These calculated values have been blurred a little, so none is exact.

Based on approximate r²SCAN (VASP, relaxed), the E_seg (bulk → site) for B for Si in plane 3 (site 1, with 4 Si as neighbours) at a contact of amorphous Ti0.50Si0.50 on Si, sample 14 is estimated at about -0.18 eV.
With approximate dielectric-dependent hybrid + spin-orbit coupling, the E_c(β-Al₁.₅In₀.₅O₃) - E_c(β-Al₀.₂₅Ga₁.₇₅O₃) for the β-Al₀.₂₅Ga₁.₇₅O₃/β-Al₁.₅In₀.₅O₃ heterojunction, pseudomorphic on β-Al₀.₂₅Ga₁.₇₅O₃(2̄01) is 0.86 eV.
As for an interstitial fluorine atom at the interface of In₀.₅Al₀.₅As grown on (001)-oriented In₀.₅Ga₀.₅As (at a coverage of 1.44 × 10¹⁴ atoms cm⁻²), the segregation energy from bulk In₀.₅Ga₀.₅As with approximate DFT-r2SCAN comes out at about -0.68 eV.
Turning to the Hg₀.₄₃₇₅Cd₀.₂₅Mg₀.₃₁₂₅Te/CdTe heterojunction, pseudomorphic on CdTe(001), the approximate HSE06 + spin-orbit coupling E_c(CdTe) - E_c(Hg₀.₄₃₇₅Cd₀.₂₅Mg₀.₃₁₂₅Te) amounts to 0.06 eV.
When interstitial vanadium diffusion in zinc-blende BN (2+ charge state, unpaired electrons: 3) (remark: If the spin changes on the way, to 1 unpaired electrons, the barrier in r2SCAN could be as low as 1.42 eV; If the spin changes on the way, to 1 unpaired electrons, the barrier in HSE06 could be as low as 1.44 eV) is treated with approximate DFT-r2SCAN, the E_mig for 3D diffusion is about 2.35 eV.
Modelling sulfur substituted for germanium or silicon at the interface of Si₀.₇₅Ge₀.₂₅ grown on Si(001) (at a coverage of 1.69 × 10¹⁴ atoms cm⁻²) (remark: the alloy is an ordered stand-in) with approximate DFT-HSE06, one finds that the solute segregation energy ΔE_seg referenced to a bulk-like site in Si is -0.1 eV.
The approximate DFT-r2SCAN number for the segregation energy from bulk AlAs of an interstitial chlorine atom at the interface of AlAs grown on (001)-oriented GaAs (at a coverage of 1.56 × 10¹⁴ atoms cm⁻²) is -0.04 eV.
The predicted E_c(In₀.₂₅Al₀.₆₂₅Ga₀.₁₂₅As) - E_c(Al₀.₈₇₅Ga₀.₁₂₅As₀.₃₁₂₅Sb₀.₆₈₇₅) for the Al₀.₈₇₅Ga₀.₁₂₅As₀.₃₁₂₅Sb₀.₆₈₇₅/In₀.₂₅Al₀.₆₂₅Ga₀.₁₂₅As heterojunction, pseudomorphic on InP(110), using approximate HSE06 + spin-orbit coupling, is -0.5 eV.
We report the approximate DFT-HSE06 segregation energy from bulk AlAs for manganese substituted for aluminum or gallium at the interface between AlAs and the GaAs(001) substrate (at a coverage of 1.56 × 10¹⁴ atoms cm⁻²) as about -0.2 eV.
The approximate DFT-r2SCAN functional places the highest saddle-point energy for solute jumps for Nb migration by the vacancy mechanism in Ru (P63/mmc, hcp, on Ru's site, paired with a vacancy of Ru) at 1.45 eV.
Density functional theory with approximate r²SCAN (VASP, relaxed) puts the electron injection barrier shift for the Si₀.₅Ge₀.₅/amorphous Ti₀.₅₀(Si,Ge)0.50 interface (sample 12) with P in place of Si at site 2 of layer 3 (neighboring atoms: 2 Ge and 2 Si) at -0.7 eV.
Approximate DFT-HSE06 predicts the highest saddle-point energy for solute jumps for As migration by the vacancy mechanism in SiC (F-43m, 3C, on Si's site, paired with a vacancy of Si, charge +1) (remark: In r2SCAN the search met a form with two or more host atoms on other elements' sites, 2.7 eV under the path's top; The program warned of excitonic_instability at the lowest form or on the highest hop, so an electronic state may not be the lowest; At the highest saddle the closed shell isn't the lowest electronic state; If the spin changes on the way, to 2 unpaired electrons, the barrier in r2SCAN could be as low as 5.59 eV; If the spin changes on the way, to 2 unpaired electrons, the barrier in HSE06 could be as low as 6.25 eV) to be about 6.4 eV.
